Within ML-r²SCAN, the dilute limit of Te doping in cobalt metal (Im-3m, #229) is found to have a solution energy referenced to the solute's elemental chemical potential of 1.39 eV.
SrBa2O3(101) surface (Cmmm, #65) (from the bulk band edges) was studied in ML-r²SCAN, where its ionization potential (IP) equals 3.29 eV.
a-Si0.81B0.14Al0.05O0.91N0.66 was studied in ML-r2SCAN+rVV10 (remark: a learned potential made the glass), where its ΔE_f equals -2.02 eV/atom.
Mg3Ru5Sr (P63/mcm, #193) was studied in ML-r²SCAN, where its ħω_p equals 3.32 eV.
Within ML-r²SCAN, a-TeO2–La2O3–ZrO2 (72 mol% TeO2, 22 mol% La2O3, 6.1 mol% ZrO2) (remark: a learned potential made the glass) is found to have an ε_s of 18.0.
Pr on Li's site in Li2(OH)I (Pnma) was studied in ML-r2SCAN with HSE06 band edges (remark: further charges may be stable; 4f levels left out), where its acceptor level (0/1-) above E_v equals 5.22 eV.
Within ML-r2SCAN+U, SrAl8V4O17 (P63/mmc, #194) is found to have a formation enthalpy of -3.07 eV/atom.
a-Si0.9B0.05Al0.05O0.55N0.93 was studied in ML-r2SCAN+rVV10 (remark: a learned potential made the glass), where its Young's modulus equals 189 GPa.
Within ML-r²SCAN, K3InSb2Te2Se4 (C2/m, #12) is found to have a static dielectric constant ε_0 of 46.3.
RbBa2(N3)5 (P2/c, #13) was studied in ML-r²SCAN, where its hole effective mass m_h* equals 7.9 m_e.
Au4Si2Bi3 (P-1, #2) was studied in ML-r²SCAN, where its ħω_p equals 4.63 eV.
the NdScO3(101) (Pnma)/La2SiO5(010) (P21/c) interface was studied in ML-r2SCAN+rVV10 with HSE06 band edges (remark: 4f levels left out), where its barrier height for holes going from NdScO3 to La2SiO5 equals 0.41 eV.